Estimated by a model fitted to DFT

We ran estimated HSE06 on the 1NN complex of Ga at a site normally held by Ge with the Hf_Ge substitutional defect in rutile GeO2 and found that its binding energy (positive if they attract) (between neutral defects) is 0.1 eV. We ran surrogate HSE06 on an extra Na atom between lattice sites and one Mg atom in place of a host Si atom side by side in 4H-SiC and found that its charge-conserving binding energy for Mg_Si(-2) + Na_i(+1) → Mg_Si–Na_i(-1) is 1.38 eV. We ran surrogate HSE06 on a complex of cadmium at a gallium site and titanium in place of one gallium atom in wurtzite GaN and found that its binding energy with pair and constituents neutral is 3.05 eV. We ran ML-predicted HSE06 on the nearest-neighbour pair of F occupying one O site and the Cr interstitial in bixbyite In2O3 and found that its binding energy of the complex formed via F_O(+1) + Cr_i(+2) → F_O–Cr_i(+3) is -0.68 eV. When Si occupying one O site paired with one Mo atom in place of a host Si atom at nearest-neighbour distance in orthorhombic Si2N2O is calculated with estimated HSE06, the binding energy for Mo_Si(0) + Si_O(-1) → Mo_Si–Si_O(-1) is 2.21 eV. We ran ML-HSE06 on substitutional C on the Si site and Mn at an interstitial site side by side in diamond cubic Si (Fd-3m) and found that its binding energy in the neutral charge state is 0.19 eV. We ran ML-estimated HSE06 on N on O's site next to N on O's site in polar orthorhombic HfO2 (Pca21) and found that its binding energy (positive if they attract) (between neutral defects) is 1.35 eV. When interstitial Cu with the O-on-Ge substitution as its nearest neighbour in germanium is calculated with estimated HSE06, the binding energy at E_F = the conduction band's bottom is 1.34 eV. We ran ML-estimated HSE06 on the nearest-neighbour configuration of Hf on the Y sublattice and substitutional La on the Y site in cubic Y2O3 and found that its neutral complex dissociation energy is 0.16 eV. When Br on O's site next to Si on Al's site in α-Al2O3 is calculated with estimated HSE06, the binding energy of the pair in charge state +2 is -0.37 eV. When Ga on Si's site next to Sn on Si's site in α-quartz SiO2 (P3221) is calculated with ML-estimated HSE06, the binding energy (positive if they attract) (Ga_Si(-1) + Sn_Si(0) → Ga_Si–Sn_Si(-1)) is -0.05 eV. When a single Ni interstitial next to substitutional O on the C site in diamond is calculated with ML-predicted HSE06, the energy lowering upon pairing, O_C(-1) + Ni_i(-1) → O_C–Ni_i(-2) is 3.14 eV. When the Mo_La-N_i complex in rhombohedral LaAlO3 (R-3c) is calculated with ML-estimated HSE06, the binding energy with pair and constituents neutral is 2.21 eV. When beryllium at a magnesium site paired with interstitial hydrogen in rock-salt MgO is calculated with ML-HSE06, the binding energy for all-neutral constituents is 1.43 eV. When Br on Te's site next to In on Cd's site in zinc-blende CdTe is calculated with surrogate HSE06, the reaction energy gain for Br_Te(+1) + In_Cd(+1) → Br_Te–In_Cd(+2) is -0.28 eV. We ran surrogate HSE06 on a nearest-neighbor pair of interstitial Li and Ca replacing a Zr atom in m-ZrO2 and found that its neutral complex dissociation energy is 3.89 eV. We ran ML-HSE06 on a complex of Sb at an In site and substitutional Sr on the In sublattice in CuAu-I ordered InGaAs2 (P-4m2) (an ordered alloy) and found that its binding energy (attraction positive) for Sb_In(+2) + Sr_In(-1) → Sb_In–Sr_In(+1) is 0.5 eV. When Lu in place of one B atom paired with a vacant N site in bulk hexagonal BN is calculated with surrogate HSE06, the binding energy (positive if they attract) (Lu_B(0) + v_N(-1) → Lu_B–v_N(-1)) is 4.14 eV. When the nearest-neighbour pair of N at a site normally held by O and a single Ga atom replacing Ti in anatase TiO2 is calculated with ML-predicted HSE06, the binding energy (positive if they attract) (Ga_Ti(-1) + N_O(-1) → Ga_Ti–N_O(-2)) is 0 eV. We ran ML-predicted HSE06 on the nearest-neighbour pair of As on the Sr sublattice and the Ti vacancy in tetragonal SrTiO3 and found that its association energy for As_Sr(+3) + v_Ti(-4) → As_Sr–v_Ti(-1) is 1.17 eV. When the nearest-neighbour configuration of Y on the Zn sublattice and Li substituting for In in crystalline InGaZnO4, with Ga and Zn ordered in rows is calculated with surrogate HSE06, the fixed-charge binding energy for Li_In(-2) + Y_Zn(+1) → Li_In–Y_Zn(-1) is 0.86 eV. We ran estimated HSE06 on the Ge_Ga-Ga_i pair in β-Ga2O3 and found that its binding energy (Fermi level at the conduction band's bottom) is 0.22 eV. When C occupying one O site immediately neighbouring Al on the Cu sublattice in cuprite Cu2O is calculated with surrogate HSE06, the binding energy of the neutral pair is 2.4 eV. When the 1NN complex of an extra Mn atom between lattice sites with one N atom in place of a host O atom in HfZrO4 (Pc) (an ordered alloy) is calculated with ML-HSE06, the binding energy (positive if they attract) (N_O(-1) + Mn_i(-2) → N_O–Mn_i(-3)) is 0 eV. We ran surrogate HSE06 on silicon-site titanium adjacent to the vanadium interstitial in beta-trisilicon tetranitride and found that its pairing energy for E$_{F}$ = E$_{v}$ + E$_{g}$/2 (isolated defects minus complex) is 0.92 eV.